Estimated by a model fitted to DFT

When tetragonal Mo3B2(201)/cubic V3Sn(110) is calculated with ML-estimated r2SCAN+rVV10, the work of separation W_sep is 5.45 J m⁻².
We ran ML-estimated r2SCAN+rVV10 on trigonal Li2ZrF6(10-11)/orthorhombic MgTi2O5(001) and found that its work of separation W_sep is 0.75 J m⁻².
When CsCl-type TiTc(110)/trigonal Te(10-10) is calculated with ML-estimated r2SCAN+rVV10 (remark: this method failed a lab check: work of separation), the work of separation W_sep is 2.87 J m⁻².
When tetragonal Sn(110)/orthorhombic AlGaN2(110) [wurtzite (10-10)] is calculated with ML-estimated r2SCAN+rVV10 (remark: this method failed a lab check: work of separation), the work of separation W_sep is 1.33 J m⁻².
We ran ML-estimated r2SCAN+rVV10 on tetragonal Pt2Si(112)/tetragonal W2B(001) and found that its work of separation W_sep is 4.54 J m⁻².
We ran ML-estimated r2SCAN+rVV10 on orthorhombic TiSi(110)/cubic SrTl(100) and found that its work of separation W_sep is 1.63 J m⁻².
When the SnO2(100)/TiN(001) interface is calculated with ML-estimated r2SCAN+rVV10 (remark: this method failed a lab check: a work of adhesion's change between two substrates), the work of separation W_sep is 1.76 J m⁻².
When TaN(10-11) (P-62m)/rhombohedral InF3(10-11) is calculated with ML-estimated r2SCAN+rVV10 (remark: this method failed a lab check: work of separation), the work of separation W_sep is 2.48 J m⁻².
We ran ML-estimated r2SCAN+rVV10 on Pnma Pd3B(001) on R-3m Bi(01-12) and found that its work of separation W_sep is 1.82 J m⁻².
When tetragonal Pt2Si(112)/tetragonal BaTiO3(100) is calculated with ML-estimated r2SCAN+rVV10 (remark: this method failed a lab check: work of separation), the work of separation W_sep is 1.31 J m⁻².
When hexagonal WC(10-10)/orthorhombic RuGa2(111) is calculated with ML-estimated r2SCAN+rVV10 (remark: this method failed a lab check: work of separation), the work of separation W_sep is 2.72 J m⁻².
We ran ML-estimated r2SCAN+rVV10 on L12 PaIr3(111)/MgCu2-type YNi2(111) and found that its work of separation W_sep is 3.82 J m⁻².